IrGe (P213), Ir and Ge on each other's sites, charge: 0; ML-DFT (r2SCAN); energy to exchange two nearby atoms: 2.66 eV
Y2O2(TeO3) (Aem2), Y and Te on each other's sites, charge: 0; ML-r2SCAN+rVV10; energy to exchange two nearby atoms: 2.63 eV
AgCrSeS (Cc), Ag–Cr exchange defect, charge: 0; ML-r2SCAN+rVV10; energy to exchange two nearby atoms: 1.82 eV
Sr2V2SnIr (P3m1), Ir–Sr exchange defect, charge: 0; ML-DFT (r2SCAN); energy to exchange two nearby atoms: 3.96 eV
SrZn (Pnma), Zn–Sr exchange defect, charge: 0; ML-DFT (r2SCAN); energy to exchange two nearby atoms: 2.62 eV
Sc4Ta2C5 (C2/m), Ta–Sc exchange defect, charge: 0; ML-DFT (r2SCAN); energy to exchange two nearby atoms: 0.45 eV
O14Si19 (R-3c), O–Si exchange defect, charge: 0; ML-DFT (r2SCAN); energy to exchange two nearby atoms: 5.11 eV
YSc2MoC4 (C2/m), Mo–Sc exchange defect, charge: 0; ML-DFT (r2SCAN); energy to exchange two nearby atoms: 1.61 eV
ZrTi2Rh (Cmcm), Rh–Zr exchange defect, charge: 0; ML-DFT (r2SCAN); energy to exchange two nearby atoms: 1.78 eV
ordered Mg0.75Cd0.25Se (P-43m), Mg–Cd exchange defect, charge: 0; ML-r2SCAN+rVV10; energy to exchange two nearby atoms: -0.02 eV
Sn3(PO4)F3 (R3), F–O exchange defect, charge: 0; ML-DFT (r2SCAN); energy to exchange two nearby atoms: 1.24 eV
AlZnInS4 (P3), S–Zn exchange defect, charge: 0; ML-r2SCAN+rVV10; energy to exchange two nearby atoms: 4.09 eV
FeO(MnO4) (Pnma), Mn–Fe exchange defect, charge: 0; ML-DFT (r2SCAN); energy to exchange two nearby atoms: 1.15 eV
SrAl2Ge2 (P-3m1), Al–Ge exchange defect, charge: 0; ML-DFT (r2SCAN); energy to exchange two nearby atoms: 2.22 eV
ScIn3 (Pm-3m), In–Sc exchange defect, charge: 0; ML-DFT (r2SCAN); energy to exchange two nearby atoms: 1.72 eV
ZnGaPS (Pmm2), Ga–S exchange defect, charge: 0; ML-r2SCAN+rVV10; energy to exchange two nearby atoms: 3.84 eV
Cr7Rh (Im-3m), Rh–Cr exchange defect, charge: 0; ML-DFT (r2SCAN); energy to exchange two nearby atoms: 0.09 eV
magnesium titanium trioxide (MgTiO3) (Pbca), Mg–Ti exchange defect, charge: 0; ML-DFT (r2SCAN); energy to exchange two nearby atoms: 1.02 eV
Ce9Mn3Ga4P3N (Pm-3m), Mn–Ga exchange defect, charge: 0; ML-DFT (r2SCAN); energy to exchange two nearby atoms: 1.02 eV
KBaPdTaO6 (Pnnm), Pd–Ba exchange defect, charge: 0; ML-DFT (r2SCAN); energy to exchange two nearby atoms: 5.06 eV
VRh2 (Fd-3m), rhodium–vanadium anti-site defect pair, charge: 0; ML-DFT (r2SCAN); energy to exchange two nearby atoms: 0.78 eV
Ba3YAl9O18 (P6_3/m), Ba–Y exchange defect, charge: 0; ML-DFT (r2SCAN); energy to exchange two nearby atoms: 3.23 eV
Sb7O5F11 (C2), F and O on each other's sites, charge: 0; ML-DFT (r2SCAN); energy to exchange two nearby atoms: 0.54 eV
Nb3Ni2C3 (Cmcm), Ni and Nb on each other's sites, charge: 0; ML-DFT (r2SCAN); energy to exchange two nearby atoms: 3.64 eV